| crystal | space group | case | functional | remark | result |
|---|---|---|---|---|---|
| trigonal Cu2CdGeTe3S | P-3, #147 | - | ML-r2SCAN+rVV10 | - | phonon free energy Fph(200 K) -7.0 meV atom⁻¹ |
| Mo(110)/LaP(100) | - | - | ML-r2SCAN+rVV10 with HSE06 band edges | this method failed a lab check | hole Schottky barrier 0.58 eV |
| orthorhombic Ba-Bi-Zn-Al compound BaBiZn2Al | Imm2, #44 | - | ML-r²SCAN | - | interband part of Im ε(ω) at a photon energy of 0.5 eV 32.6 |
| Ca2MgIn2N4 | P-6m2 | - | ML-r²SCAN | - | magnetization M 0.000 μB per atom |
| orthorhombic Sr2Pd6SiB | Pnma, #62 | - | ML-r²SCAN | - | spectral reflectance R(λ) at 633 nm 49.6 % |
| Y6CuSe2 | P-62m | - | ML-r²SCAN | - | resistivity–mean free path product along the best axis 14.2 ×10⁻¹⁶ Ω m² |
| monoclinic mercury molybdenum fluoride Hg2MoF8 | C2/m, #12 | - | ML-r2SCAN+U | - | gravimetric heat capacity at constant volume (298 K) 0.361 J/g·K |
| hexagonal calcium gold zinc antimonide Ca3AuZn3Sb2 | P-62m, #189 | - | ML-r²SCAN | - | interband part of Im ε(ω) at a photon energy of 1.25 eV 15.0 |
| rhombohedral Ba5SrZr2Ga2Co2Ru2 | R3m, #160 | - | ML-r²SCAN | - | density of states at the Fermi level 0.68 per eV per atom |
| monoclinic C5H3N3ORu | C2/c, #15 | - | ML-r2SCAN+rVV10 shifted to the HSE06 gap | - | direct optical absorption coefficient α at λ = 589 nm 0.0 per μm |
| monoclinic Zr9In2Co3Pt7Au | P2/m, #10 | - | ML-r²SCAN | - | minimum unscreened ħω_p over polarizations 1.54 eV |
| orthorhombic praseodymium yttrium sulfide PrY3S6 | Cmcm, #63 | - | ML-r2SCAN shifted to the HSE06 gap | - | birefringence value (Δn) at λ = 589 nm 0.052 |
| Mg7IrPt2 | P3m1 | - | ML-r²SCAN | - | d ln μ/d ln V of the magnetic moment μ 0.90 |
| orthorhombic Sm(VO)2(TaO4)2 | Fdd2, #43 | - | ML-r2SCAN+U | - | κ_min 1.48 W/m-K |
| orthorhombic titanium rhenium nitride Ti4ReN2 | Cmcm, #63 | - | ML-r²SCAN | - | CIELAB lightness 77.9 |
| tetragonal indium zirconium selenide In4ZrSe4 | I-42m, #121 | - | ML-r²SCAN | - | maximum clamped-film piezoelectric constant e31,f 0.55 C m⁻² |
| tetragonal Mg4Zr3Mn3Ni2O18 | P4/mmm, #123 | at 300 K | ML-r2SCAN+U | - | median free path of the heat carriers 64 nm |
| La3AlO6 | Cmc21 | at 300 K | ML-r2SCAN+U | - | percent of heat-carrying phonon scattering due to four-phonon processes 6.1 |
| hexagonal BaAs4O11 | P6322, #182 | - | ML-r²SCAN | - | energy separation between the two highest valence bands 0.009 eV |
| orthorhombic Ba-Ir-Ga compound Ba3Ir4Ga4 | Immm, #71 | - | ML-r²SCAN | - | bulk modulus B 82 GPa |
| orthorhombic yttrium palladium antimonide Y2PdSb | Amm2, #38 | - | ML-r2SCAN+rVV10 | - | formation energy with SOC -1.10 eV per atom |
| hexagonal Sr2ZnBN3 | P63/mmc, #194 | - | ML-r2SCAN+SOC | - | r2SCAN+SOC band gap 1.22 eV |
| AlSb(001) covered by LaPd3 | - | - | ML-r2SCAN with HSE06 band edges | this method failed a lab check | hole Schottky barrier 0.66 eV |
| tetragonal LuSi4In8 | I4/mmm, #139 | neutral Lu vacancy (V_{Lu}), Lu-rich | ML-r²SCAN | - | change in total magnetization 0.01 Bohr magnetons |
| rhombohedral MnGe3Se8 | R-3m, #166 | - | ML-r2SCAN+rVV10 | - | phonon free energy Fph(200 K) 3.2 meV atom⁻¹ |
| monoclinic lithium fluoride Li3F8 | P2/m, #10 | - | ML-r²SCAN | - | Young's modulus E 38.1 GPa |
| orthorhombic Mn-Rh-Mg compound MnRh6Mg5 | Cmmm, #65 | - | ML-r²SCAN | - | magnitude of the spin polarization at the Fermi level 0.1 % |
| Na5Ho4Ti4O16Br | I-4 | - | ML-r²SCAN | - | maximum clamped-film piezoelectric constant e31,f 0.46 C m⁻² |
| monoclinic Mg4GaPB2 | P2/m, #10 | - | ML-r2SCAN+rVV10 | - | interband part of Im ε(ω) at a photon energy of 1.5 eV 11.5 |
| LiGa(100)/MgBr2(0001) | - | - | ML-r2SCAN+rVV10 with HSE06 band edges | this method failed a lab check | hole Schottky barrier 4.80 eV |
| monoclinic Mg-Cu-Ga compound MgCu2Ga8 | C2/m, #12 | - | ML-r²SCAN | - | lowest plasmon energy ħω_pl 13.8 eV |
| triclinic C26H42B2 | P-1, #2 | - | ML-HSE | - | estimated minimum direct energy gap 5.29 eV |